formula; space group; case; method; remark; result
LaRhGa6; P4/mmm; -; ML-PBEsol + spin-orbit coupling; -; bulk resistivity at room temperature 22.7 μΩ cm
PdScF6; P-1; -; ML-r2SCAN; -; effective hole mass 16.3 mₑ
Hg2SO4; P2/c; -; ML-r2SCAN+rVV10; -; formation enthalpy -1.11 eV/atom
Ga6KSb(11-20) slab; P-6m2; -; ML-r2SCAN; -; work function 3.65 eV
Ba3Al14O24; Cm; nickel-for-barium substitution; ML-HSE06; further charges may be stable; charge-state transition level (+/0) referenced to the VBM 0.64 eV
SrZrO3–SrHf0.25Ti0.75O3 heterointerface grown on PrScO3(001); -; -; an ML model of a dielectric-dependent hybrid + spin-orbit coupling; this method failed a lab check; VBO (SrZrO3 − SrHf0.25Ti0.75O3) -0.66 eV
Ba9Zn13Ga2Ni3Rh6; P-6m2; -; ML-r2SCAN; -; bulk modulus K 50.7 GPa
Ag2CoSn; P321; -; ML-r2SCAN; -; mean linear CTE at 300 K 20.1 ×10⁻⁶ K⁻¹
Au2Se homobilayer; -; -; ML-r2SCAN+rVV10; this method failed a lab check; reversible work of separation per unit interface area 0.372 J/m^2
cubic RbCaF3 (110)/orthorhombic TlF (001); -; -; ML-r2SCAN+rVV10; this method failed a lab check; work of separation (WoS) 0.55 J/m^2
FeRhAl2(113) slab; P4/mmm; -; ML-PBEsol; -; work function 4.58 eV
ordered ZnSe0.5Te0.5(112) slab; P-4m2; -; ML-r2SCAN; -; VBM depth below vacuum 5.63 eV
a-ZnO–WO3–SiO2 (46 mol% ZnO, 30 mol% WO3, 24 mol% SiO2); -; -; ML-r2SCAN+rVV10; a learned potential made the glass; Young's modulus E 55 GPa
GaCrNbO6; P42nm; -; ML-HSE06; -; estimated electronic band gap 1.84 eV
cubic YZn (111)/rhombohedral B6As (10-11); -; -; ML-r2SCAN+rVV10; this method failed a lab check; work of separation (WoS) 3.28 J/m^2
CsSm(CO3)2; C2/c; N on O's site; ML-r2SCAN with HSE06 band edges; "further charges may be stable; 4f levels left out"; charge-state transition level (+/0) referenced to the VBM 0.48 eV